Estimated by a model fitted to DFT

[ML-HSE06] bixbyite In₂O₃, pair made of a lutetium atom occupying an indium lattice site and a native oxygen interstitial (Lu_In–Oᵢ) (remark: shallow levels aren't counted): (0/2-) CTL above the VBM = 2.47 eV